Surrogate-model predictions for real and hypothetical materials (not first-principles results):

When a-Zr0.4Sn0.29La0.22Hf0.09O1.89 is calculated with ML-r2SCAN+rVV10 (remark: a learned potential made the glass), the Young's modulus is 118 GPa.

We ran ML-r2SCAN+rVV10 on amorphous Ga73Al22Bi5 oxide (remark: a learned potential made the glass) and found that its Young's modulus is 117 GPa.

When amorphous Si64Zr30Ca6 oxynitride with 67% N is calculated with ML-r2SCAN+rVV10 (remark: a learned potential made the glass), the Young's modulus is 157 GPa.

When Fe0.46Ni0.36P0.18 metallic glass is calculated with ML-r2SCAN (remark: a learned potential made the glass; the modulus is about 15% above a fully relaxed glass's), the Young's modulus is 134 GPa.

We ran ML-r2SCAN+rVV10 on a-AlHfOxNy (Al:Hf = 64:36, O:N = 70:30) (remark: a learned potential made the glass) and found that its Young's modulus is 169 GPa.

We ran ML-r2SCAN+rVV10 on amorphous Si18As8Te74 (remark: a learned potential made the glass) and found that its Young's modulus is 17.0 GPa.

When amorphous Ga20Sb38Te42 is calculated with ML-r2SCAN+rVV10 (remark: a learned potential made the glass), the Young's modulus is 28.4 GPa.

When a-Ta0.57Ti0.31Ge0.12O2.285 is calculated with ML-r2SCAN+rVV10 (remark: a learned potential made the glass), the Young's modulus is 93 GPa.

When Hf0.54Zr0.46 metallic glass is calculated with ML-r2SCAN (remark: a learned potential made the glass; the modulus is about 15% above a fully relaxed glass's), the Young's modulus is 74 GPa.

When amorphous Mo84W16 is calculated with ML-r2SCAN (remark: a learned potential made the glass; the modulus is about 15% above a fully relaxed glass's), the Young's modulus is 179 GPa.

When a-Zr0.78Ba0.14Ti0.08O1.86 is calculated with ML-r2SCAN+rVV10 (remark: a learned potential made the glass), the Young's modulus is 112 GPa.

We ran ML-r2SCAN+rVV10 on amorphous Co62Mg15Cu15Si8 oxide (remark: a learned potential made the glass) and found that its Young's modulus is 101 GPa.

When a-C0.54Si0.46 (ρ = 2.719 g/cm³) is calculated with ML-r2SCAN+rVV10 (remark: a learned potential made the glass), the Young's modulus is 280 GPa.

We ran ML-r2SCAN+rVV10 on a-HfSiOxNy (Hf:Si = 73:27, O:N = 69:31) (remark: a learned potential made the glass) and found that its Young's modulus is 146 GPa.

When a-Al0.44La0.23Ba0.19Si0.14O1.475 is calculated with ML-r2SCAN+rVV10 (remark: a learned potential made the glass), the Young's modulus is 74 GPa.

We ran ML-r2SCAN+rVV10 on a-AlBOxNy (Al:B = 76:24, O:N = 62:38) (remark: a learned potential made the glass) and found that its Young's modulus is 169 GPa.